Estimates for ideal, clean interfaces

a film of Ni<sub>3</sub>N(11-21) [P6<sub>3</sub>22] on Ta<sub>2</sub>Si(101) [I4/mcm] was studied in surrogate r2SCAN+rVV10, where its interface separation energy equals 4.82 J/m2. a film of ThTe(110) [Pm-3m] on Mo<sub>2</sub>B(001) [I4/mcm] was studied in surrogate r2SCAN+rVV10, where its interface separation energy equals 2.88 J/m2.